compound	symmetry	theory	result
tetragonal RhHf4N2	I4/mmm, tetragonal	ML-DFT-r2SCAN	intraband plasma frequency 3.98 eV
monoclinic Ir6Fe4Sr11	C2/m, monoclinic	ML-DFT-r2SCAN	intraband plasma frequency 1.49 eV
monoclinic Co8Ga3Al3Ti4	C2/m, monoclinic	ML-DFT-r2SCAN	intraband plasma frequency 2.18 eV
tetragonal RuMo3V4	P4/mmm, tetragonal	ML-DFT-r2SCAN	intraband plasma frequency 5.81 eV
tetragonal CuTaMg2B8	P4/mmm, tetragonal	ML-DFT-r2SCAN	intraband plasma frequency 4.34 eV
orthorhombic ZnRu2Nb	Cmcm, orthorhombic	ML-DFT-r2SCAN	intraband plasma frequency 3.91 eV
Fe7Co3	P-6m2	ML-r2SCAN, from the Fermi surface	direction-averaged plasma frequency 5.94 eV
tetragonal Os3Mo4Fe9Ti12Hf4	P4, tetragonal	an ML model of the bands' velocities (r2SCAN, with PBEsol's spin-orbit correction)	unscreened plasma frequency ωp from the r²SCAN functional 2.91 eV
Ti4BS4	C2/m	ML-DFT-r2SCAN	intraband plasma frequency 2.49 eV
tetragonal AuWPt16Cu3	P4/mmm, tetragonal	ML-DFT-r2SCAN	intraband plasma frequency 4.30 eV
monoclinic Cu2PtPd8	C2/m, monoclinic	ML-DFT-r2SCAN	intraband plasma frequency 3.99 eV
orthorhombic Rh2Zr3Si3	Cmcm, orthorhombic	ML-DFT-r2SCAN	intraband plasma frequency 3.06 eV
hexagonal Sn2Ti6O	P63/m, hexagonal	ML-DFT-r2SCAN	intraband plasma frequency 1.75 eV
rhombohedral Rh4CuCr3	R-3m, rhombohedral	ML-DFT-r2SCAN	intraband plasma frequency 3.08 eV
Hf7As4	C2/m	ML-DFT-r2SCAN	intraband plasma frequency 2.38 eV
Mg19Ag4Sn2Sb3Ir3	P3m1	ML-DFT-r2SCAN	intraband plasma frequency 2.76 eV
tetragonal Sn2RhZnLa	P4/nmm, tetragonal	ML-DFT-r2SCAN	intraband plasma frequency 4.27 eV
tetragonal Pd2CoZn3Nb2Zr10	P4/mmm, tetragonal	ML-DFT-r2SCAN	intraband plasma frequency 3.13 eV
tetragonal Ir4ScZr6Ho	I4/mmm, tetragonal	ML-DFT-r2SCAN	intraband plasma frequency 2.83 eV
hexagonal TiYGe	P-62m, hexagonal	ML-DFT-r2SCAN	intraband plasma frequency 1.57 eV
monoclinic Pd8Ag2Si	C2/m, monoclinic	ML-DFT-r2SCAN	intraband plasma frequency 4.07 eV
monoclinic Ru4Fe4InMn7	P2/m, monoclinic	ML-DFT-r2SCAN	intraband plasma frequency 2.42 eV
cubic ZnCo2Zr	Fm-3m, cubic	ML-DFT-r2SCAN	intraband plasma frequency 3.25 eV
monoclinic Sr2Sb2Si3	C2/m, monoclinic	ML-DFT-r2SCAN	intraband plasma frequency 2.65 eV
tetragonal Ga7Ag	P-42m, tetragonal	ML-DFT-r2SCAN	intraband plasma frequency 7.59 eV
trigonal Sn3Ni2In3Zr5	P-3m1, trigonal	ML-DFT-r2SCAN	intraband plasma frequency 2.35 eV
orthorhombic Cu2AgCa	Cmcm, orthorhombic	ML-DFT-r2SCAN	intraband plasma frequency 5.29 eV
tetragonal PtCa3Ba	I4mm, tetragonal	ML-DFT-r2SCAN	intraband plasma frequency 2.23 eV
cubic SnAuMg	F-43m, cubic	ML-DFT-r2SCAN	intraband plasma frequency 6.96 eV
trigonal ScCrVN	P-3m1, trigonal	ML-DFT-r2SCAN	intraband plasma frequency 2.04 eV
monoclinic Ti3ZrSc2	C2/m, monoclinic	ML-DFT-r2SCAN	intraband plasma frequency 1.92 eV
tetragonal Zn4BeNi15	P4/mmm, tetragonal	ML-DFT-r2SCAN	intraband plasma frequency 4.68 eV